Learned estimates of DFT results for known or invented materials (not simulated directly).

formula & symmetry & system & method & remark & result \\
\hline
C2/c Ta2O5(100) on P21/c MoO2(010) & - & - & ML-r2SCAN+rVV10 & this method failed a lab check & interfacial work of separation 2.03 J/m^2 \\
GeSbSe4 & Pm & - & ML-r2SCAN+rVV10 & - & modulus of rigidity (G) 14.1 GPa \\
Mn3Ti electrode on a-Al2O3 & - & - & ML-DFT-r2SCAN & a learned potential made the glass; this method failed a lab check & metal gate effective work function 3.89 eV \\
CaTc electrode on a-ZrO2 & - & - & ML-DFT-r2SCAN & a learned potential made the glass & ideal work of separation with unrelaxed surfaces 3.05 J/m^2 \\
LiBr (100) [Fm-3m] on CaSb2O6 (10-12) [P-31m] & - & - & ML-r2SCAN+rVV10 with HSE06 band edges & - & VBM of LiBr relative to CaSb2O6 1.66 eV \\
Sc2NiSi2 & P4/mbm & - & ML-DFT-r2SCAN & - & bare plasma frequency ωpl 2.63 eV \\
La2YGaO6 & P21/c & neutral O vacancy, O-rich & ML-DFT-r2SCAN & - & formation energy E_f 6.08 eV \\
amorphous As52Ta37Ti11 oxide & - & - & an ML model of a learned potential & - & density 4.83 g cm⁻³ \\
Hf3Mg3B14N16 & P31m & - & ML-r2SCANh & - & static relative permittivity 12.3 \\
(001) intermetallic Ti5Ir4In surface & P4/mmm & - & ML-DFT-r2SCAN & - & workfunction 3.99 eV \\
intermetallic WFe4Au & F-43m & - & ML-DFT-HSE06 & - & estimated electronic band gap 0.00 eV \\
a-Al28.3Hf5.8Lu4.7O61.2 & - & - & ML-r2SCAN+rVV10 & a learned potential made the glass & formation energy per atom -3.38 eV atom⁻¹ \\
RbGe3Sn4 & P3m1 & - & ML-DFT-r2SCAN & - & modulus of rigidity (G) 21.7 GPa \\
Yb4LuO(BO3)3 & Cm & - & ML-DFT-r2SCAN & - & heat of formation -3.19 eV atom⁻¹ \\
CsLiIn2SiTe6 & P2/m & - & ML-DFT-HSE06 & - & estimated electronic band gap 1.68 eV \\
intermetallic Hf6AgHg & Pm-3 & - & ML-DFT-HSE06 & - & estimated electronic band gap 0.00 eV \\